Rough figures, taken from calculations and perturbed at random

Q: What does approximate DFT-HSE06 give for a vacancy–F defect pair (Vac_O–F_O) in m-ZrO2?
A: The binding energy (positive if they attract) (F_O(+1) + v_O(+2) → F_O–v_O(+3)) is 0.08 eV.

Q: What does approximate DFT-HSE06 give for a N–Y defect pair (N_i–Y_Al) in AlN?
A: The binding energy (positive if they attract) (Y_Al(0) + N_i(+1) → Y_Al–N_i(+1)) is 0.27 eV.

Task: estimate the approximate DFT-HSE06 result for a Sb–Ge defect pair (Sb_Si–Ge_Si) in Si.
Answer: binding energy (positive if they attract) (between neutral defects) 0.22 eV

Task: estimate the approximate DFT-HSE06 result for a Si–Mg defect pair (Si_Al–Mg_Al) in α-Al2O3 (remark: some electrons of Mg_Al–Si_Al(-4) may be the host's own; some electrons of Si_Al(-3) may be the host's own).
Answer: binding energy (positive if they attract) (Mg_Al(-1) + Si_Al(-3) → Mg_Al–Si_Al(-4)) -0.97 eV

Q: What does approximate DFT-HSE06 give for a Sc–La defect pair (Sc_Hf–La_Hf) in HfZrO4 [Pc] (ordered alloy) (remark: the host may rearrange around La_Hf–Sc_Hf(+2); the host may rearrange around La_Hf(+1); the host may rearrange around Sc_Hf(+1))?
A: The binding energy (positive if they attract) (La_Hf(+1) + Sc_Hf(+1) → La_Hf–Sc_Hf(+2)) is 1.38 eV.

Task: estimate the approximate DFT-HSE06 result for a vacancy–B defect pair (Vac_C–B_C) in 3C-SiC.
Answer: binding energy (positive if they attract) (between neutral defects) 1.93 eV

Q: What does approximate DFT-HSE06 give for an O–C defect pair (O_N–C_Ga) in GaN?
A: The binding energy (positive if they attract) (C_Ga(+1) + O_N(+1) → C_Ga–O_N(+2)) is 0.8 eV.

Q: What does approximate DFT-HSE06 give for an O–Hf defect pair (O_i–Hf_Si) in α-quartz SiO2 (remark: Hf_Si–O_i(+1) is lower with its parts further apart)?
A: The binding energy (positive if they attract) (Hf_Si(0) + O_i(+1) → Hf_Si–O_i(+1)) is 0.43 eV.